bilayer TcCl3
functional: ML-r2SCAN+rVV10
remark: this method failed a lab check
ideal work of separation: 0.226 J/m²

BeMnRh₂O₆ in Pna2₁
functional: ML-hybrid DFT (HSE06)
estimated E_gap: 1.90 eV

cubic Sc₂O₃(100)/orthorhombic Ba₂ZnAs₂(010) interface
functional: ML-r2SCAN+rVV10
remark: this method failed a lab check
work of separation W_sep: 1.24 J/m²

PbSnO₃/La₀.₅Bi₀.₅Ga₀.₂₅Sc₀.₇₅O₃, coherently strained to (001)-oriented Ba₀.₅Pb₀.₅Sn₀.₅Ti₀.₅O₃
functional: an ML model of a dielectric-dependent hybrid + SOC
remark: this method failed a lab check
CBO (La₀.₅Bi₀.₅Ga₀.₂₅Sc₀.₇₅O₃ relative to PbSnO₃): 0.96 eV

Ni2HfGa in P63/mmc, (0001) surface
functional: ML-DFT (r2SCAN)
vacuum work function: 3.70 eV

In₄GeS₄ in Pa-3, P incorporated on the S sublattice
functional: an ML model of the study of a defect (r2SCAN, against HSE06's band edges)
remark: further charges may be stable
ΔH_f of the defect at E_F = E_VBM + E_g/2 in its most favorable growth limit: 1.18 eV

amorphous Mo-Co-Ni-Ti alloy (27 at.% Co, 14 at.% Ni and 9 at.% Ti, balance Mo)
functional: ML-DFT (r2SCAN)
remark: a learned potential made the glass; the modulus is about 15% above a fully relaxed glass's
tensile modulus: 155 GPa

SiTeS in I4/mmm
functional: ML-r2SCAN+rVV10
isotopically pure average lattice thermal conductivity at room temperature (r2SCAN, BTE): 1.71 W/m·K

LaSc₀.₂₅Al₀.₇₅O₃/KNb₀.₂₅Ta₀.₇₅O₃, coherently strained to (001)-oriented NdGaO₃
functional: an ML model of a dielectric-dependent hybrid + SOC
remark: this method failed a lab check
CBO (KTa₀.₇₅Nb₀.₂₅O₃ relative to LaAl₀.₇₅Sc₀.₂₅O₃): -2.67 eV

Ti₂Nb₅Fe₃Pt₅W₄ in P1
functional: ML-DFT (r2SCAN)
room-temperature resistivity: 72 μΩ cm

CuInTiS3 in Cmcm, (041) surface
functional: ML-r2SCAN+rVV10
valence band maximum below the vacuum level: 5.11 eV

KLiS in Pnma, native Li interstitial
functional: ML-hybrid DFT (HSE06)
remark: further charges may be stable
trap level E_t − E_v (0/-1): 4.10 eV

Ge(PO₄)F in Pnma, neutral missing Ge atom, Ge-rich
functional: ML-DFT (r2SCAN)
formation energy E_f: 11.86 eV

CrCdB₂SbO₉ in Pmn2₁
functional: ML-DFT (r2SCAN)
remark: without LO-TO splitting
highest phonon wavenumber at q = 0 (without LO–TO splitting): 1209 cm⁻¹

amorphous zirconium bismuth oxide (Zr₀.₇₅Bi₀.₂₅O₁.₈₇₅)
functional: ML-r2SCAN with HSE06's shift
remark: a learned potential made the glass; this method failed a lab check
estimated Tauc optical gap: 4.05 eV

hexagonal CuScO₂(10-10)/cubic Nb₃Sn(110) interface
functional: ML-r2SCAN+rVV10
remark: this method failed a lab check
work of separation W_sep: 2.61 J/m²

LiTaO2F2 in P21/m
functional: ML-hybrid DFT (HSE06)
estimated E_gap: 5.79 eV

Fe₂Ni₅Cu in I4/mmm
functional: ML-DFT-PBEsol
room-temperature resistivity: 2.79 μΩ cm

In0.375Ga0.625N/AlN on GaN(10−10)
functional: ML-HSE06 + SOC
remark: this method failed a lab check
CBO (AlN relative to In₀.₃₇₅Ga₀.₆₂₅N): 1.72 eV

Pt₂Au₂Hg in R-3m
functional: ML-DFT (r2SCAN)
free-carrier plasma frequency: 6.65 eV

TaNi₃/diamond(100) Schottky junction
functional: ML-DFT (r2SCAN)
specific interfacial energy: 3.82 J/m²

HfGe/β-Ga₂O₃(100) Schottky junction
functional: ML-DFT (r2SCAN)
specific interfacial energy: -2.60 J/m²

Hf₄GeTe₉ in R-3m, (0001) face
functional: ML-r2SCAN+rVV10
valence band maximum below the vacuum level: 5.20 eV

ZrTa2O7 in Cm, (51-2) surface
functional: ML-r2SCAN+U
valence band maximum below the vacuum level: 7.16 eV